ML-r²SCAN predicts that a (10-17)-oriented surface of Cr<sub>3</sub>VTaTi [R3m, No. 160] has an adsorption energy of H by r2SCAN of -1.24 eV.
ML-r²SCAN predicts that Zr<sub>7</sub>Pd<sub>2</sub> [P-31m, No. 162] has a bulk modulus of 109 GPa.
ML-r²SCAN gives a (010)-oriented surface of Ti<sub>2</sub>GaNaO<sub>6</sub> [Pmn2<sub>1</sub>, No. 31] an ionization energy of 7.27 eV.
ML-r2SCAN+rVV10 gives amorphous Si70Ta23Ga7 oxynitride with 39% N (remark: a learned potential made the glass) a formation energy of -2.11 eV/atom.
ML-r2SCAN+rVV10 with HSE06 band edges gives Tl(0001) on SrO-ended SrTiO3(001) (cubic perovskite structure) an electron barrier of 1.08 eV.
ML-r2SCAN+rVV10 predicts that Fddd RuAl2(001) on I-4 BAsO4(100) (remark: this method failed a lab check) has a work of separation of 1.65 J/m².
ML-HSEsol predicts that PbLi<sub>2</sub>Br<sub>4</sub> [Cmmm, No. 65] has an electronic permittivity of 3.83.
ML-r²SCAN gives a Mg<sub>2</sub>Au/3C-SiC (001) stack an interface energy of 1.73 J/m².